## triclinic CdO₁₆Ta₄ZnZr₂ in No. 2
ML-DFT (r2SCAN) results
mass-specific isochoric heat capacity at 298 K: 0.340 J/g·K

## orthorhombic O₇Pr₃Sb in No. 63
ML-DFT (r2SCAN) results
mass-specific isochoric heat capacity at 298 K: 0.338 J/g·K

## orthorhombic Ga₂Ni in No. 64
ML-DFT (r2SCAN) results
mass-specific isochoric heat capacity at 298 K: 0.357 J/g·K

## trigonal RhS₄Sb in No. 156
ML-r²SCAN+rVV10 results
mass-specific isochoric heat capacity at 298 K: 0.377 J/g·K

## rhombohedral Cl₆FeHg in No. 148
ML-r²SCAN+U results
mass-specific isochoric heat capacity at 298 K: 0.404 J/g·K

## orthorhombic NiP₃Te₂ in No. 44
ML-DFT (r2SCAN) results
mass-specific isochoric heat capacity at 298 K: 0.337 J/g·K

## orthorhombic Al₃CaO₇Y in No. 35
ML-DFT (r2SCAN) results
mass-specific isochoric heat capacity at 298 K: 0.650 J/g·K

## orthorhombic S₃Si₂ in No. 62
ML-r²SCAN+rVV10 results
mass-specific isochoric heat capacity at 298 K: 0.663 J/g·K

## orthorhombic B₂GdO₆Rb₃ in No. 58
ML-DFT (r2SCAN) results
mass-specific isochoric heat capacity at 298 K: 0.416 J/g·K

## KCa12Si4O18(SO4)2F in R-3m
ML-DFT (r2SCAN) results
mass-specific isochoric heat capacity at 298 K: 0.731 J/g·K

## cubic ClK₄O₁₂Sc₃Si₃ in No. 218
ML-DFT (r2SCAN) results
mass-specific isochoric heat capacity at 298 K: 0.700 J/g·K

## tetragonal In₂NiO₄ in No. 130
ML-DFT (r2SCAN) results
mass-specific isochoric heat capacity at 298 K: 0.394 J/g·K